SrCr2O4 in Pmmn was studied in ML-r2SCAN+U, where its energy by which FM order is favored over the best competing order equals -25 meV per magnetic atom.